Predictions of a model fitted to DFT:

| formula | space group | method | surface formation energy [J/m²] |
|---|---|---|---|
| SnGaCo2(331) slab | Fm-3m, cubic | ML-r²SCAN | 1.18 |